Estimates for ideal, clean interfaces

At the ML-predicted r²SCAN+rVV10 level, Al(110) deposited on TaP(001) shows an ideal work of separation (W_sep) of 3.57 J/m^2. According to ML-predicted r²SCAN+rVV10, Cu3Sn(001) deposited on CuInS2(103) (remark: this method failed a lab check: work of separation) has an ideal work of separation (W_sep) of 1.21 J/m^2. At the ML-predicted r²SCAN+rVV10 level, Yb(100) deposited on Cs2ZrCl6(100) (remark: this method failed a lab check: work of separation) shows an ideal work of separation (W_sep) of 0.25 J/m^2. According to ML-predicted r²SCAN+rVV10, HfGe2(021) deposited on PtSn(10-10) has an ideal work of separation (W_sep) of 1.53 J/m^2. At the ML-predicted r²SCAN+rVV10 level, P63/mmc La(0001) on Pmc21 ScAlN2(010) [wurtzite (10-10)] (remark: this method failed a lab check: work of separation) shows an ideal work of separation (W_sep) of 2.07 J/m^2. At the ML-predicted r²SCAN+rVV10 level, the Sr2TiO4(001)/Bi(0001) interface (remark: this method failed a lab check: a work of adhesion's change between two substrates) shows a separation work of 0.36 J/m^2. At the ML-predicted r²SCAN+rVV10 level, F-43m CdSe(110) on Fm-3m Rb2O(111) shows an ideal work of separation (W_sep) of 0.34 J/m^2. According to ML-predicted r²SCAN+rVV10, I4/mmm Mn2Au(001) on Pm-3n Nb3Ge(100) has an ideal work of separation (W_sep) of 3.59 J/m^2. According to ML-predicted r²SCAN+rVV10, CoGa(110) deposited on FeCo(110) has an ideal work of separation (W_sep) of 4.47 J/m^2. According to ML-predicted r²SCAN+rVV10, YB2(11-20) deposited on AlInP2(112) [zincblende (110)] (remark: this method failed a lab check: work of separation) has an ideal work of separation (W_sep) of 2.28 J/m^2. At the ML-predicted r²SCAN+rVV10 level, Lu(10-10) deposited on Si2N2O(100) (remark: this method failed a lab check: work of separation) shows an ideal work of separation (W_sep) of 4.18 J/m^2. According to ML-predicted r²SCAN+rVV10, Fm-3m Rh(111) on Fm-3m SrCl2(111) (remark: this method failed a lab check: work of separation) has an ideal work of separation (W_sep) of 0.71 J/m^2. At the ML-predicted r²SCAN+rVV10 level, Fe2B(001) deposited on NdAlO3(01-12) (remark: this method failed a lab check: work of separation) shows an ideal work of separation (W_sep) of 2.1 J/m^2. At the ML-predicted r²SCAN+rVV10 level, Si(100) deposited on AlInP2(112) [zincblende (110)] shows an ideal work of separation (W_sep) of 1.53 J/m^2. According to ML-predicted r²SCAN+rVV10, the CaMoO4(112)/La(111) interface (remark: this method failed a lab check: a work of adhesion's change between two substrates) has a separation work of 1.68 J/m^2. According to ML-predicted r²SCAN+rVV10, TiSi2(010) [Fddd] deposited on LiI(111) (remark: this method failed a lab check: work of separation) has an ideal work of separation (W_sep) of 0.46 J/m^2.